Properties predicted by machine learning for known or invented materials

| compound | symmetry | functional | n-type DOS effective mass [m₀] |
|---|---|---|---|
| Hg2BaK3F13 | Pbam | ML-DFT (r2SCAN) | 13.2 |
| Rh3CuSr2O8 | P3 | ML-DFT (r2SCAN) | 14.7 |